We used a machine-learned model to estimate what the named method would give for every value below; these are not calculations or measurements. Some random noise has been added.

The ML-HSE06 number for the interstitial trapping energy of a cluster of two Sb substituted next to a vacancy in diamond-cubic Ge after capturing the Cr interstitial (remark: all defects neutral) is 2.6 eV.
Going by ML-HSE06, the neutral-interstitial binding energy for germanium (Ge) containing Zn at an interstitial site attached to the vacancy-centred P4V cluster should be 4.40 eV.
The ML-HSE06 result for the E_b (neutral pair from neutral constituents, positive = bound) of niobium on a lattice site adjacent to the hafnium interstitial (Nb_{Ge}–Hf_{i}) in α-germanium is about 1.68 eV.
For a system consisting of the Cr_Ge-O_Si associate in zinc-blende GeSi (modeled as an ordered alloy), the ML-HSE06 association energy (> 0 is attractive) for neutral defects is about 2.1 eV.
Result for Au on Si's site next to Cu on Ge's site in zinc-blende SiGe (F-43m, an ordered alloy), ML-HSE06 level, binding energy (positive if they attract) (between neutral defects): about 0.37 eV.
We report the ML-HSE06 binding energy (positive if they attract) (between neutral defects) for the Hf–Ga complex (Hf_i–Ga_Ge) in α-germanium as 1.7 eV.
The binding energy of the complex (energy released on pairing) for neutral pair from neutral constituents that ML-HSE06 assigns to Ta on Si's site next to Zr on Si's site in diamond cubic Si (Fd-3m) is 3.02 eV.
Result for substitutional Te neighboring substitutional Cr in diamond-cubic germanium (No. 227), ML-HSE06 level, pairing energy for neutral defects (isolated defects minus complex): about 1.85 eV.
For Hf on Ge's site next to interstitial Al in zinc-blende SiGe (F-43m, an ordered alloy), the ML-HSE06 binding energy of the complex for neutral defects (energy cost of separating the pair) is about 3.4 eV.
For a vacancy of Ge next to Cu on Ge's site in diamond-cubic Ge (Fd-3m), the ML-HSE06 E_bind (neutral pair from neutral constituents, positive = bound) is about 0.93 eV.
In the ML-HSE06 description of a sulfur interstitial defect neighboring substitutional nickel in diamond cubic Si, the binding energy (positive if they attract) (between neutral defects) is 1.48 eV.
Entry for Pd on Si's site next to interstitial Ru in zinc-blende SiGe (F-43m, an ordered alloy): ML-HSE06 pairing energy (neutral defects, isolated defects minus complex) = about 1.8 eV.
According to ML-HSE06, the stepwise interstitial binding energy for one Zr atom in an interstitial position attached to the dopant-decorated vacancy Be2V in diamond-cubic Ge (Fd-3m) (remark: all defects neutral) equals 2.9 eV.
ML-HSE06 predicts the interstitial binding energy (relative to the existing neutral cluster and a distant neutral interstitial, positive if bound) for the complex formed when an interstitial Fe atom joins the vacancy-centred MgV cluster in Ge to be 2.3 eV.
